Machine-learning estimates, not calculations

With surrogate r2SCAN+rVV10, we obtain for the tetragonal BiOBr(001)/rhombohedral RbLaS2(10-14) interface a work of separation of 0.32 J/m². Calculations on Fm-3m TbTe(100) on Fd-3m Si(100) with surrogate r2SCAN+rVV10 (remark: this method failed a lab check: work of separation) yield a work of separation of 1.31 J/m². With surrogate r2SCAN+rVV10, we obtain for P4/mmm MnGa(001) on F-43m ZnS(110) (remark: this method failed a lab check: work of separation) a work of separation of 1.67 J/m². With surrogate r2SCAN+rVV10, we obtain for the tetragonal TiSb2(110)/α-Co2Si(001) interface a work of separation of 2.69 J/m². With surrogate r2SCAN+rVV10, we obtain for the L12 NbRh3(110)/tetragonal Nb3Si2(110) interface a work of separation of 5.43 J/m². With surrogate r2SCAN+rVV10, we obtain for P4/mbm YB4(110) on P63/mmc Mo2GaC(0001) a work of separation of 4.58 J/m². Calculations on P63/mmc PdTe(10-10) on Fm-3m Au(100) with surrogate r2SCAN+rVV10 yield a work of separation of 1.61 J/m². Calculations on the cubic BeSe(111)A/trigonal Ge2As2Te5(0001) interface with surrogate r2SCAN+rVV10 yield a work of separation of 0.3 J/m². With surrogate r2SCAN+rVV10, we obtain for the bct In(110)/cubic PbSe(100) interface (remark: this method failed a lab check: work of separation) a work of separation of 0.54 J/m². With surrogate r2SCAN+rVV10, we obtain for the palmierite-type Ba3V2O8(0001)/rhombohedral Al4C3(0001) interface a work of separation of 0.58 J/m². With surrogate r2SCAN+rVV10, we obtain for the interface between Mg(0001) and Sr-terminated SrHfO3(101) (remark: this method failed a lab check: a work of adhesion's change between two substrates) a work of separation of 0.75 J/m². With surrogate r2SCAN+rVV10, we obtain for the trigonal ZrTe2(0001)/orthorhombic SiS2(100) interface (remark: this method failed a lab check: work of separation) a work of separation of 0.17 J/m². Calculations on the tetragonal BaNb7O9(001)/hexagonal Hf(10-11) interface with surrogate r2SCAN+rVV10 yield a work of separation of 2.84 J/m². With surrogate r2SCAN+rVV10, we obtain for the orthorhombic NiSi(011)/tetragonal Nb3Si2(110) interface a work of separation of 3.92 J/m². With surrogate r2SCAN+rVV10, we obtain for the tetragonal CuMnAs(001)/tetragonal CuAl2(101) interface a work of separation of 2.95 J/m². Calculations on the rhombohedral NaRhO2(0001)/monoclinic Ta2O5(110) interface with surrogate r2SCAN+rVV10 yield a work of separation of 1.74 J/m².